| Compound | Space group | Theory | Remark | Result |
|---|---|---|---|---|
| Mg3Mn2O6 | I4/mmm, no. 139 | ML-r2SCAN+U | without LO-TO splitting | highest zone-center phonon frequency 671 cm-1 |
| junction between β-Al0.25In0.25Ga1.5O3 and β-Ga1.5Al0.5O3 grown on β-Al0.25In0.5Ga1.25O3(010) | - | an ML model of a dielectric-dependent hybrid+SOC | this method failed a lab check | hole barrier from the first layer into the second -0.08 eV |